{"compound": "Al3Sc(111) on C-ended MoC(0001) (tungsten carbide structure)", "method": "ML-r2SCAN+rVV10", "remark": "this method failed a lab check", "interfacial work of adhesion (bounded above by 2γ of the metal) [J m-2]": 2.97}
{"compound": "Sn6BiTe2", "space_group": "P-62m", "method": "ML-r2SCAN", "density of electronic states at εF [per eV per atom]": 0.457}
{"compound": "Fm-3m Th(111) on R-3m BaSiF6(11-20)", "method": "ML-r2SCAN+rVV10", "shortest nearest-neighbour distance across the interface [angstrom]": 2.66}
{"compound": "Sr2SnGe6Pd", "space_group": "P2/m, no. 10", "method": "ML-r2SCAN", "ωp,max [eV]": 3.95}